Estimated by a model fitted to DFT

[surrogate r²SCAN+rVV10] L21 Co2FeAl(111)/cubic HfW2(111) interface: work of separation = 4.79 J m⁻²
[surrogate r²SCAN+rVV10] Pnma CoB(001) on Cm InGa3N4(010) [wurtzite (11-20)] (remark: this method failed a lab check: work of separation): work of separation = 2.98 J m⁻²
[surrogate r²SCAN+rVV10] Fm-3m TbAs(100) on Cmcm CrB(111): work of separation = 2 J m⁻²
[surrogate r²SCAN+rVV10] Pnma Fe3C(110) on I41md TaAs(001): work of separation = 4.34 J m⁻²
[surrogate r²SCAN+rVV10] tetragonal Ta5Ge3(110)/chalcopyrite CaGeN2(110) interface (remark: this method failed a lab check: work of separation): work of separation = 3.26 J m⁻²
[surrogate r²SCAN+rVV10] α-Ti3SiC2(0001)/monoclinic Ni3Sn4(20-1) interface: work of separation = 3.63 J m⁻²
[surrogate r²SCAN+rVV10] monoclinic Pt6Si5(001)/antiperovskite K3OI(100) interface (remark: this method failed a lab check: work of separation): work of separation = 1.69 J m⁻²
[surrogate r²SCAN+rVV10] orthorhombic YGe(010)/tetragonal CoPt(101) interface: work of separation = 3.21 J m⁻²
[surrogate r²SCAN+rVV10] MAX-phase Ti2GaN(0001)/bcc Nb(111) interface: work of separation = 4.01 J m⁻²
[surrogate r²SCAN+rVV10] tetragonal TiGa3(001)/fcc Co(111) interface: work of separation = 3.97 J m⁻²
[surrogate r²SCAN+rVV10] P63/mmc Pt2B(0001) on Pbca ZnAs(010) (remark: this method failed a lab check: work of separation): work of separation = 2.25 J m⁻²
[surrogate r²SCAN+rVV10] Na(110) on BaO-ended BaZrO3(001) (cubic perovskite structure) (remark: this method failed a lab check: a work of adhesion's change between two substrates): work of separation = 0.42 J m⁻²